Estimates, from a fitted model

# ML-estimated band-gap energy [eV]; ML-estimated maximum zone-centre phonon frequency [cm⁻¹]; ML-estimated temperature of fusion [K]
K₀.₇₀₄InCu₀.₁₇₆Ag₀.₁Te₂: 1.22 210 927
MnC₂Cl₂N₁.₂₅O₀.₇₅: 3.99 1900 628
Ce₄Si₂N₃Cl₁₁: 3.47 750 1081
NaGa₀.₉Al₀.₁SSe (No. 122): 3.21 400 1043
Sr₃P₂(SeO₄)₄: 4.96 1100 1168
CsHo0.05Er0.95MnSe3: 1.99 230 1535
BaCa10Te3I4O30: 3.86 790 1542
Co₀.₁₄Ni₀.₈₆SnO₃: 2.73 720 1906